ML-HSE06 predicts that Ca3In6PbSe3S16 (Cc, #9) has a Δn of 0.096.

ML-r2SCAN and r2SCAN+rVV10 gives CsCuS4 (P2_12_12_1, #19) a Δn of 0.543.

ML-HSE06 gives LaCrWO6 (Pna2_1, #33) a Δn of 0.088.

ML-r2SCAN gives low-temperature Li3AsO4 a Δn of 0.025.

ML-r2SCAN gives NaCuF4 (P2_1/c, #14) a Δn of 0.199.

ML-r2SCAN and r2SCAN+rVV10 predicts that AgPSe3F6 (C2/m, #12) has a Δn of 0.218.

ML-r2SCAN gives NaH2S3 (P1) a Δn of 0.360.

ML-r2SCAN predicts that Cu2MgSiP4 (I-42m, #121) has a Δn of 0.108.